Estimates for ideal, clean interfaces

Crystal; Method; Remark; Work of separation W_sep [J/m²]
ZrSiO4(110) with a RuB2(001) overlayer; ML-predicted r2SCAN+rVV10; this method failed a lab check: work of separation; 1.44
PtIn2(110) with an ErMg(111) overlayer; ML-predicted r2SCAN+rVV10; -; 2.72
AuI(001) with a MgAu(110) overlayer; ML-predicted r2SCAN+rVV10; this method failed a lab check: work of separation; 0.39
SrHg(111) with an Au(111) overlayer; ML-predicted r2SCAN+rVV10; -; 2